Properties predicted by machine learning for known or invented materials (not calculations):

With ML-HSE06 hybrid DFT, we obtain for cesium rubidium cadmium bromide (CsRbCd<sub>2</sub>Br<sub>6</sub>) [R32, rhombohedral] an estimated band gap of 3.27 eV.
With ML-r2SCAN meta-GGA, we obtain for intermetallic Mg<sub>3</sub>FeCu<sub>2</sub> [Cmmm, orthorhombic] a formation enthalpy of 0.09 eV per atom.
With an ML model of a dielectric-dependent hybrid with spin–orbit coupling, we obtain for the BiGaO<sub>3</sub>–LaAlO<sub>3</sub> heterointerface on NdGaO<sub>3</sub>(001) (remark: this method failed a lab check) a valence band step from the second layer to the first layer of 0.98 eV.
With ML-r2SCAN+rVV10, we obtain for Hf(0001) deposited on Ni<sub>2</sub>B(101) (remark: this method failed a lab check) an interfacial cleavage energy of 4.99 J/m².